Estimated by a model fitted to DFT

[ML-predicted r²SCAN+rVV10] Pm-3n Mo3Si(100) on Pca21 HfO2(100) (remark: this method failed a lab check: work of separation): work of separation = 1.99 J/m²
[ML-predicted r²SCAN+rVV10] Pd (100)/CuBS₂ (110) (remark: this method failed a lab check: work of separation): work of separation = 1.73 J/m²
[ML-predicted r²SCAN+rVV10] CaI₂ (0001)/KDyS₂ (101̄4): work of separation = 0.21 J/m²
[ML-predicted r²SCAN+rVV10] BeO (112̄0)/AgI (110): work of separation = 0.23 J/m²